Approximate values from a learned model for materials that may not exist (not calculations)

According to ML-HSE, V(Se) in triclinic MnCdHgTe₂Se [P1̄] (remark: further charges may be stable) has a (0/+1) donor level above the valence band of 0.38 eV.
According to ML-r²SCAN, cubic magnesium iridium oxide Mg₃IrO [Pm3̄m] has a shear elastic modulus of 59 GPa.
According to ML-r2SCAN+rVV10, amorphous TiO₂–CaO–Al₂O₃ (60.9 mol% TiO₂, 30.4 mol% CaO, 8.7 mol% Al₂O₃) (remark: a learned potential made the glass) has an E_form of -3.35 eV/atom.
According to ML-r2SCAN+rVV10, amorphous B54H33N13 at 2.078 g/cm³ (remark: a learned potential made the glass) has an E_form of -0.16 eV/atom.
According to ML-r2SCAN+rVV10, monolayer MoSSe (Se side down) on Cd(10-10) has an unrelaxed work of adhesion of 0.43 J m⁻².
According to ML-r²SCAN, tetragonal MnGaAl₂ intermetallic [P4₂/mnm] has an incompressibility of 90 GPa.
At the ML-RPBE level, a (010) slab of orthorhombic ordered Ta₀.₅Nb₀.₅B₂ [Immm] shows a H adsorption energy (RPBE) of -0.45 eV.
According to ML-HSE, MgPtCl6 [P-4m2] has a predicted bandgap energy of 3.03 eV.